Calculated results with some random noise added

Compound & Case & Functional & Binding energy (positive if they attract) (Fermi level at the conduction band's bottom) [eV] \\
\hline
monoclinic hafnium dioxide & Nb-vacancy pair (Nb(Hf)–V(O)) & approximate HSE06 hybrid DFT & 0.5 \\